Machine-learning estimates, not calculations

Zr on B's site next to interstitial Li in BN (space group F-43m) was studied in estimated hybrid DFT (HSE06) (remark: shallow levels aren't counted), where its (2+/+) CTL above the VBM equals 3.54 eV.

Within surrogate DFT (r2SCAN), vacancy-mediated Cu diffusion on the Si sublattice in SiC (space group #186) (4H, q = +1) is found to have a migration barrier of 4.17 eV.